Surrogate-model predictions

## PrHg(111) deposited on rhombohedral LaAlO3(0001)
ML-predicted r2SCAN+rVV10 results
remark: this method failed a lab check: work of separation
work of separation: 1.45 J/m²

## Li2CN2(101) deposited on trigonal GeO2(10-11)
ML-predicted r2SCAN+rVV10 results
work of separation: 1.47 J/m²